At the ML-DFT-PBEsol level, TcCr₂C (Pnma) shows a formation energy of -0.06 eV per atom.

According to ML-DFT (r2SCAN), Gd₂RhSeBr₄N (P3̄m1) has a formation energy of -1.56 eV per atom.

According to ML-DFT (r2SCAN), Sr₃CaGeO₆ (R3̄c) has a formation energy of -2.82 eV per atom.

At the ML-HSE06+D3 level, Al₄Si₆Te₃Se₁₂ (P4₂) shows a formation energy of -0.56 eV per atom.

At the ML-r2SCAN+rVV10 level, GaGeSe (P3m1) shows a formation energy of -0.42 eV per atom.

At the ML-DFT (r2SCAN) level, Sr3MnO4 (C2/c) shows a formation energy of -2.69 eV per atom.

At the ML-hybrid DFT (HSE06) level, Hg₂As₃P (C2) shows a formation energy of 0.03 eV per atom.

According to ML-DFT (r2SCAN), PrRe₄Si₂ (Cmmm) has a formation energy of -0.44 eV per atom.